Estimates for ideal, clean interfaces

Within surrogate r²SCAN+rVV10, C2/c Ta6S(001) on I-4 Ti3Ge(110) is found to have a work of separation of 4.6 J/m².

Within surrogate r²SCAN+rVV10, Ca4Sb2O(001) (I4/mmm) with a Cr2AlC(0001) (P6_3/mmc) overlayer (remark: this method failed a lab check: work of separation) is found to have a work of separation of 1.7 J/m².

Within surrogate r²SCAN+rVV10, V-ended A15-structured V3Si(111) covered by NiAl(110) (remark: this method has passed no lab check, and failed one on pairs that react) is found to have a work of separation of 3.6 J/m².

LaTaO4(001) (P2_1/c) with a CaTiO3(001) (Pnma) overlayer was studied in surrogate r²SCAN+rVV10, where its work of separation equals 1.3 J/m².

Fm-3m Yb(100) on P-3m1 AgScSe2(10-10) was studied in surrogate r²SCAN+rVV10 (remark: this method failed a lab check: work of separation), where its work of separation equals 1.9 J/m².

Within surrogate r²SCAN+rVV10, Pnma Pd3B(001) on Pbcn MgNb2O6(100) (remark: this method failed a lab check: work of separation) is found to have a work of separation of 1.2 J/m².

Within surrogate r²SCAN+rVV10, Pa-3 PdAs2(100) on P4/mmm NbRu(101) is found to have a work of separation of 3.2 J/m².

Within surrogate r²SCAN+rVV10, Pm-3m Sc3InN(110) on R-3m TlBiS2(10-14) (remark: this method failed a lab check: work of separation) is found to have a work of separation of 2 J/m².

Within surrogate r²SCAN+rVV10, Cmcm YGe(001) on R-3m GaGeTe(0001) (remark: this method failed a lab check: work of separation) is found to have a work of separation of 0.6 J/m².

MoO2(010) (P2_1/c) with an Ir2P(100) (Fm-3m) overlayer was studied in surrogate r²SCAN+rVV10, where its work of separation equals 2.4 J/m².

Within surrogate r²SCAN+rVV10, Tc(10-10) (P6_3/mmc) with a Zr2InN(0001) (P6_3/mmc) overlayer is found to have a work of separation of 4.9 J/m².

CsPbF3(100) (Pm-3m) with a PdGa(110) (P2_13) overlayer was studied in surrogate r²SCAN+rVV10 (remark: this method failed a lab check: work of separation), where its work of separation equals 0.6 J/m².

Within surrogate r²SCAN+rVV10, MnIr(110) (P4/mmm) with a V3Sb(111) (Pm-3n) overlayer is found to have a work of separation of 4.4 J/m².

Cmce LaOS(111) on Fm-3m CdO(100) was studied in surrogate r²SCAN+rVV10, where its work of separation equals 0.8 J/m².

AgAlO2(10-10) (P6_3/mmc) with a Cr2AlC(10-10) (P6_3/mmc) overlayer was studied in surrogate r²SCAN+rVV10 (remark: this method failed a lab check: work of separation), where its work of separation equals 1.4 J/m².

Within surrogate r²SCAN+rVV10, P42/mnm MgH2(100) on I4/mmm Ba2ZrO4(110) is found to have a work of separation of 1.1 J/m².

Ag3Sn(100) (Pmmn) with a Ni2Si(001) (Pnma) overlayer was studied in surrogate r²SCAN+rVV10, where its work of separation equals 2.3 J/m².

Cu3TaS4(110) (P-43m) with a Mg(0001) (P6_3/mmc) overlayer was studied in surrogate r²SCAN+rVV10 (remark: this method failed a lab check: work of separation), where its work of separation equals 0.9 J/m².

I-42d MgGeAs2(001) on Cmce Ba2PdF6(100) was studied in surrogate r²SCAN+rVV10, where its work of separation equals 1.3 J/m².

AgAuF4(112) (I4/mcm) with a BaO2H2(001) (P2_1/c) overlayer was studied in surrogate r²SCAN+rVV10, where its work of separation equals 0.9 J/m².

Within surrogate r²SCAN+rVV10, BeO(0001)A (P6_3mc) with a Ta3AlC2(0001) (P6_3/mmc) overlayer (remark: this method failed a lab check: work of separation) is found to have a work of separation of 3 J/m².

Within surrogate r²SCAN+rVV10, WN(10-10) (P-6m2) with a Ni3Ge(100) (Pm-3m) overlayer is found to have a work of separation of 3.5 J/m².

Within surrogate r²SCAN+rVV10, Ag(100) (Fm-3m) with a NbSb2(10-1) (C2/m) overlayer is found to have a work of separation of 1.4 J/m².

molybdenum disilicide-structured WSi2(001) covered by Ce(111) was studied in surrogate r²SCAN+rVV10 (remark: this method has passed no lab check, and failed one on pairs that react), where its work of separation equals 3.3 J/m².

Within surrogate r²SCAN+rVV10, Fm-3m PtIn2(111) on Pm-3m PrMg(110) is found to have a work of separation of 2 J/m².

Ni2In3(0001) (P-3m1) with a NbAs(103) (I4_1md) overlayer was studied in surrogate r²SCAN+rVV10, where its work of separation equals 1.7 J/m².

Within surrogate r²SCAN+rVV10, Rh(111) (Fm-3m) with a Ti2GaN(0001) (P6_3/mmc) overlayer is found to have a work of separation of 6.2 J/m².

Be(0001) (P6_3/mmc) with a Ni3Si(110) (Pm-3m) overlayer was studied in surrogate r²SCAN+rVV10, where its work of separation equals 4.4 J/m².

Within surrogate r²SCAN+rVV10, ZrRh3(100) (Pm-3m) with an Ir2P(100) (Fm-3m) overlayer is found to have a work of separation of 6.5 J/m².

P42/mnm MoO2(001) on Pm-3n Mo3Ge(100) was studied in surrogate r²SCAN+rVV10, where its work of separation equals 3.4 J/m².

Within surrogate r²SCAN+rVV10, Pnma GeSe(100) on F-43m AlSb(111)B is found to have a work of separation of 0.7 J/m².

Pm-3m SrMg(110) on P42/mnm RuO2(101) was studied in surrogate r²SCAN+rVV10, where its work of separation equals 3.3 J/m².